# A fitted model's guesses for known or invented materials

Lu₈Nb₇VO₃₂ (space group P2, no. 3); ML-DFT (r2SCAN); electronic contribution to the dielectric constant from r2SCAN 4.80
Ni₅B₉Mo₁₀W₅C₆ (space group R3, no. 146), pair of W_Ni and Ni_W antisite defects, charge: 0; ML-DFT (r2SCAN); site-exchange energy for two neighboring atoms 1.19 eV
amorphous As–S (14 at.% As and 86 at.% S); ML-r2SCAN+rVV10 (remark: a learned potential made the glass); formation energy per atom 0.04 eV/atom
Sn (space group I4₁/amd, no. 141), isolated Al solute atom; ML-DFT (r2SCAN); impurity solution energy relative to its pure element 0.38 eV
Tl2LaSbS4 (space group C2); ML-hybrid DFT (HSE06); predicted energy gap 1.49 eV
amorphous Cu–Zr–B (82 at.% Cu, 12 at.% Zr and 6 at.% B); ML-DFT (r2SCAN) (remark: a learned potential made the glass; the modulus is about 15% above a fully relaxed glass's); E 94 GPa
AlP₀.₀₆₂₅Sb₀.₉₃₇₅/In₀.₆₂₅Al₀.₁₂₅Ga₀.₂₅As heterojunction (substrate: GaSb(001)); ML-HSE06+SOC (remark: this method failed a lab check); valence-band edge of the first layer above that of the second layer 0.08 eV
Fm-3m GeTe(100) on R-3m KLaO2(10-14); ML-r2SCAN+rVV10 with HSE06 band edges; valence-band edge of the film above that of the substrate 2.40 eV
AlGe₄C₄N (space group Pmn2₁, no. 31), (110) slab; an ML model of the study of adsorption in HSE06+D4 (starting from r2SCAN's structures); energy of adsorption of sulfur from D4-corrected HSE06 -1.31 eV
Na₇NbP₄ (space group Pnnm, no. 58); ML-r2SCAN and r2SCAN+rVV10; static dielectric constant ε0 10.8
CuGaO₂ (space group R-3m, no. 166), Cr_Cu; ML-hybrid DFT (HSE06) (remark: further charges may be stable); (+1/0) defect level above the top of the valence band 1.24 eV
BaEuZnAs₂ (space group Cmc2₁, no. 36); ML-r2SCAN+rVV10; E_f -1.19 eV/atom
Tl2MgSiS4 (space group Pban), Si vacancy; ML-r2SCAN with HSE06 band edges (remark: further charges may be stable); (0/-1) defect level above the top of the valence band 0.99 eV
LaCe₂YAs₂O₄ (space group I4mm, no. 107); ML-DFT (r2SCAN); electronic part of the relative permittivity (εel) 14.6
PbSn0.5Ti0.5O3/LaScO3 on Ba0.5Pb0.5TiO3(001); an ML model of a dielectric-dependent hybrid+SOC (remark: this method failed a lab check); valence-band edge of the first layer above that of the second layer 0.76 eV
YHf₂Cu₃ (space group P4/mmm, no. 123); ML-DFT (r2SCAN); incompressibility 109 GPa